Surrogate-model predictions for possibly hypothetical materials (not simulated directly).

| Crystal | Symmetry | Case | Functional | Remark | Result |
|---|---|---|---|---|---|
| amorphous B0.7La0.3O1.5 on 4H-SiC | - | - | ML-r2SCAN with hybrid band edges | a learned potential made the glass; this method failed a lab check | conduction band offset (barrier for electrons) 2.16 eV |
| interface between NiAl (110) and Ga2O3 (010) (β-gallia type) | - | - | ML-r2SCAN+rVV10 with HSE06 band edges | - | Φ_Bn 0.78 eV |
| monoclinic ordered Ba0.25Sr0.75MnO3 | No. 12 | - | ML-DFT-r2SCAN | - | clamped-ion permittivity ε_∞ computed with the r2SCAN functional 6.67 |
| orthorhombic PbSbAlO4 | No. 63 | (0 0 1) surface plane | ML-r2SCAN+rVV10 | - | ionization energy 5.09 eV |
| Si0.67Sc0.24Al0.09O1.18N0.44 glass | - | - | ML-DFT-r2SCAN | a learned potential made the glass | per-atom formation energy -2.54 eV per atom |
| Pt3Ni on amorphous Al2O3 with 7 O/nm² between them | - | - | ML-DFT-r2SCAN | a learned potential made the glass; this method failed a lab check | EWF 6.47 eV |
| junction between Al0.3125In0.6875P and In0.4375Ga0.5625As0.875P0.125, strained to InAs0.25P0.75 (110) | - | - | ML-HSE06 + SOC | this method failed a lab check | conduction band discontinuity ΔE_c (positive if higher in In0.4375Ga0.5625As0.875P0.125) -0.57 eV |
| Ge0.77Mg0.23O0.88N0.59 glass | - | - | ML-DFT-r2SCAN | a learned potential made the glass | estimated bandgap energy with band tails included 2.63 eV |